Surrogate-model predictions for known or invented materials.

According to ML-r2SCAN meta-GGA, Ca2LaYSn2Au2 (F-43m) has a ħω_p of 2.33 eV. According to ML-r2SCAN meta-GGA, monoclinic Sc4NbIn3GaO4 (P2_1/m) has a plasma energy ħω_p (r2SCAN) of 3.26 eV. According to ML-r2SCAN meta-GGA, monoclinic Zr4PtOs (Cm) has a ħω_p of 2.74 eV. At the ML-r2SCAN meta-GGA level, LaNi3Ga4 (P4/mmm) shows a ħω_p of 5.29 eV. At the ML-r2SCAN, from the Fermi surface level, tetragonal La2AgO2 (I4/mmm) shows a mean intraband plasma frequency of 3.20 eV. According to ML-r2SCAN meta-GGA, monoclinic LaVFe2Ge2C (Cm) has a ħω_p of 1.58 eV. At the ML-r2SCAN meta-GGA level, Hf5Al2Mo3 (R-3m) shows a plasma energy ħω_p (r2SCAN) of 3.27 eV. According to ML-r2SCAN meta-GGA, tetragonal VPd2Pt (I-4m2) has a ħω_p of 3.80 eV. At the ML-r2SCAN meta-GGA level, monoclinic TaNiPd2 (P2_1) shows a ħω_p of 3.04 eV. According to ML-r2SCAN meta-GGA, tetragonal Be3Ag13SnSb7 (P4/m) has a ħω_p of 2.62 eV. According to ML-r2SCAN meta-GGA, Mg6AgAu5 (Cmmm) has a ħω_p of 7.99 eV. At the ML-r2SCAN meta-GGA level, monoclinic Zr6InFe2CoC6 (Pm) shows a ħω_p of 1.77 eV. According to ML-r2SCAN meta-GGA, orthorhombic Ta3NbSnB3 (Pmm2) has a ħω_p of 3.92 eV. According to ML-r2SCAN meta-GGA, Mn2TiB2 (Cmmm) has a ħω_p of 3.80 eV. At the ML-r2SCAN meta-GGA level, CaMgZn4 (F-43m) shows a ħω_p of 6.18 eV. At the ML-r2SCAN meta-GGA level, Bi2O3F3 (Cmmm) shows a ħω_p of 2.69 eV. At the ML-r2SCAN meta-GGA level, rhombohedral Y4S (R-3m) shows a ħω_p of 1.93 eV. At the ML-r2SCAN meta-GGA level, orthorhombic NNbMo4 (Cmmm) shows a ħω_p of 6.09 eV. According to ML-r2SCAN meta-GGA, cubic Sr4Cr2Sn3S12 (Fd-3m) has a ħω_p of 1.17 eV. At the ML-r2SCAN meta-GGA level, tetragonal ZrPt9Sn2 (P4/mmm) shows a ħω_p of 2.02 eV. At the ML-r2SCAN meta-GGA level, rhombohedral TaTi5Co6Mo3Ir5 (R-3m) shows a ħω_p of 2.36 eV. At the ML-r2SCAN meta-GGA level, rhombohedral La3PdPt2 (R-3c) shows a ħω_p of 3.58 eV. At the ML-r2SCAN meta-GGA level, tetragonal V2PtZn (I4/mmm) shows a plasma energy ħω_p (r2SCAN) of 3.72 eV. According to ML-r2SCAN meta-GGA, tetragonal FeHf3S6 (I4/mmm) has a ħω_p of 2.53 eV. According to ML-r2SCAN meta-GGA, tetragonal Y2Pd5Sn (I4/mmm) has a ħω_p of 3.56 eV. According to ML-r2SCAN, from the Fermi surface, tetragonal TaNi3Sn3Pd17 (P4/mmm) has a mean intraband plasma frequency of 2.45 eV. At the ML-r2SCAN meta-GGA level, orthorhombic Zr4Zn12TePt3 (Fmmm) shows a ħω_p of 2.86 eV. At the ML-r2SCAN+rVV10 level, tetragonal ordered La2Sn0.5Ge0.5S (I4/m) shows a ħω_p of 1.78 eV. At the ML-r2SCAN meta-GGA level, orthorhombic V5Cr6Mn (Cmmm) shows a ħω_p of 4.63 eV. At the ML-r2SCAN meta-GGA level, rhombohedral Sc2Co6B (R-3m) shows a ħω_p of 2.74 eV. According to ML-r2SCAN meta-GGA, CoNi12Al3 (P4/mmm) has a ħω_p of 3.82 eV. At the ML-r2SCAN meta-GGA level, cubic CuCr4RhSe8 (F-43m) shows a ħω_p of 1.81 eV.